All values below are estimates from a machine-learned model of what the named method would give, not calculations or measurements. Some random noise has been added.

If you need the work of separation (relaxed separated slabs minus the joined interface, per unit area, with the impurity on its preferred side) for the Sc(0001)/VB(111) interface after the addition of 3.4e14 Cl atoms per square centimetre (remark: not checked against measurements), estimated r²SCAN gives about 2.85 J m-2.
The estimated r2SCAN+rVV10 functional places the relaxed separation work for an overlayer of Rh(001) on LaPO₄(010) with 2.3e14 atoms/cm² of Mn at the buried interface (remark: this method failed a lab check: a work of adhesion's change between two substrates) at 0.95 J m-2.
With estimated r²SCAN, the film-substrate work of separation (including relaxation, with the impurity remaining on the surface where it is more stable) for AgMg(110) on W₂B(101) with B at a coverage of 0.81 ML trapped beneath the film (remark: not checked against measurements) is 2.2 J m-2.
Property: relaxed film-substrate work of separation; system: Pd(001) on MoC(10-10) with 13.6 F atoms per square nanometre between them (remark: this method has passed no lab check, and failed one on pairs that react); estimated r2SCAN+rVV10 value: 0.5 J m-2.
The estimated r2SCAN+rVV10 interfacial work of separation (both surfaces relaxed, impurity retained by the one that binds it more strongly) for Pd(111) bonded to SrSnO₃(001) with a sheet density of 1.1e15 Cl atoms per cm² in between (remark: this method failed a lab check: a work of adhesion's change between two substrates) is 0.9 J m-2.
Applied to a film of CuZn(110) on GaN(10-10) with 3.0e14 atoms/cm² of Ti at the interface (remark: not checked against measurements), estimated r²SCAN gives the relaxed work of separation (cost per unit area of detaching the film, with the impurity on the more favourable face) as about 1.88 J m-2.
Note that the estimated r²SCAN work of adhesion (energy per area to part the interface into relaxed surfaces, leaving the impurity where the energy is lower) for CuZn(110) bonded to N-terminated tungsten carbide-structured TaN(0001) with 3.4 atoms of S per square nanometre in between (remark: not checked against measurements) is about 0.57 J m-2.
Applied to the Ag(111)-on-PtCoO₂(01-12) interface carrying Mn at an areal density of 11.6 nm^-2 (remark: not checked against measurements), estimated r²SCAN gives the film-substrate work of separation (including relaxation, with the impurity remaining on the surface where it is more stable) as 1.9 J m-2.
In this work, the separation energy per unit area (after relaxation, impurity kept on the side that minimizes the energy) for Ag(111) on rutile-structured TiO₂(110) with Cl impurities at 3.5e14 cm⁻² between them (remark: this method failed a lab check: a work of adhesion's change between two substrates) at the estimated r2SCAN+rVV10 level is 0.8 J m-2.
Applied to the Pd(111)/tetragonal zirconia-structured HfO₂(101) boundary decorated with a sheet density of 8.9e14 O atoms per cm² (remark: this method failed a lab check: a work of adhesion's change between two substrates), estimated r2SCAN+rVV10 gives the work of separation after relaxation as 1.1 J m-2.
Note that the estimated r²SCAN separation energy per unit area (after relaxation, impurity kept on the side that minimizes the energy) for Ta(110) in contact with MgO(110) across an interface containing an amount of B equivalent to 0.73 ML (remark: not checked against measurements) is 2.2 J m-2.
